Compound & Symmetry & Theory & Hole mass [m_0] \\
\hline
La2ZnSnO6 & P21/c & ML-r2SCAN meta-GGA & 1.39 \\
PbSnMoO6 & P3, trigonal & ML-r2SCAN meta-GGA & 0.96 \\